Estimates from a network trained on simulations (not calculations)

Cu3Au (110) contact to Cu3NbSe4 (100); ML-r2SCAN+rVV10 with HSE06 band edges (remark: this method failed a lab check); E_c − E_F at the interface: 0.64 eV
TaIr3 (111) contact to NdN (100); ML-r2SCAN+rVV10 with HSE06 band edges (remark: this method failed a lab check; 4f levels left out); E_c − E_F at the interface: -0.35 eV
PtTe2 (0001) contact to ZnSiAs2 (110); ML-r2SCAN+rVV10 with HSE06 band edges (remark: this method failed a lab check); E_c − E_F at the interface: 1.10 eV
LaSb (100) contact to Si (111); ML-r2SCAN+rVV10 with HSE06 band edges (remark: this method failed a lab check); E_c − E_F at the interface: 0.50 eV
R-3m Pt3Te4(0001) on F-43m BAs(110); ML-r2SCAN+rVV10 with HSE06 band edges (remark: this method failed a lab check); E_c − E_F at the interface: 1.29 eV
Be (0001) contact to PtS (100); ML-r2SCAN+rVV10 with HSE06 band edges (remark: this method failed a lab check); E_c − E_F at the interface: 0.82 eV
Y5Si3 (0001) contact to AlGaN2 (100) [wurtzite (11-20)]; ML-r2SCAN+rVV10 with HSE06 band edges (remark: this method failed a lab check); E_c − E_F at the interface: 1.74 eV
MnBi (10-10) contact to AlTaO4 (010); ML-r2SCAN+rVV10 with HSE06 band edges (remark: this method failed a lab check); E_c − E_F at the interface: 1.48 eV
Ti3SiC2 (0001) contact to hexagonal BN (0001); ML-r2SCAN+rVV10 with HSE06 band edges (remark: this method failed a lab check); E_c − E_F at the interface: 1.83 eV
CuTe (001) contact to HfSiO4 (101), fit 3; ML-r2SCAN+rVV10 with HSE06 band edges (remark: this method failed a lab check); E_c − E_F at the interface: 5.13 eV
Tl (10-11) contact to ZnSe (110); ML-r2SCAN+rVV10 with HSE06 band edges (remark: this method failed a lab check); E_c − E_F at the interface: 0.93 eV
P63/mmc AlTi4N3(0001) on R-3m SrNiF6(11-20); ML-r2SCAN+rVV10 with HSE06 band edges (remark: this method failed a lab check); E_c − E_F at the interface: 0.56 eV